Properties predicted by machine learning for known or invented materials (not simulated directly):

Compound; Theory; Remark; Static dielectric constant
a-Ti19.8La7.7Nb6.1O66.4; ML-DFT (r2SCAN); a learned potential made the glass; 28.1
a-CaSeS (atomic ratio Ca:Se:S = 7:40:53); ML-DFT (r2SCAN); a learned potential made the glass; 6.69
a-La31.2Lu4.8Al4O60; ML-DFT (r2SCAN); a learned potential made the glass; 23.8
a-MgNbNH (atomic ratio Mg:Nb:N:H = 44:16:26:14, density 2.401 g/cm³); ML-DFT (r2SCAN); a learned potential made the glass; 14.0
a-ZnSnCTe (atomic ratio Zn:Sn:C:Te = 17:6:14:63); ML-DFT (r2SCAN); a learned potential made the glass; 24.1
a-Hf–Mg–O–N (25 at.% Hf, 18.1 at.% Mg, 34.7 at.% O and 22.2 at.% N); ML-DFT (r2SCAN); a learned potential made the glass; 18.8
a-MgGeSe (atomic ratio Mg:Ge:Se = 18:8:74); ML-DFT (r2SCAN); a learned potential made the glass; 9.7
a-Y22Ca11.4Ge7.3O59.2; ML-DFT (r2SCAN); a learned potential made the glass; 15.2
a-Al26.8Mg8.5Ti5.3O59.3; ML-DFT (r2SCAN); a learned potential made the glass; 10.4
a-Ba24Ge17.4O58.7; ML-DFT (r2SCAN); a learned potential made the glass; 12.8
a-AsSbTeS (atomic ratio As:Sb:Te:S = 21:6:37:36); ML-DFT (r2SCAN); a learned potential made the glass; 20.2
a-Al–Hf–O–N (24.5 at.% Al, 17.1 at.% Hf, 33.3 at.% O and 25.1 at.% N); ML-DFT (r2SCAN); a learned potential made the glass; 15.1
a-SiB:H (7 at.% Si, 59 at.% B and 34 at.% H, density 1.875 g/cm³); ML-DFT (r2SCAN); a learned potential made the glass; 9.4
amorphous Ge9In4S79Te8; ML-DFT (r2SCAN); a learned potential made the glass; 7.7
a-GaGeSe (atomic ratio Ga:Ge:Se = 18:32:50); ML-DFT (r2SCAN); a learned potential made the glass; 18.0
a-Ge28.7Si4.7O66.7; ML-DFT (r2SCAN); a learned potential made the glass; 5.30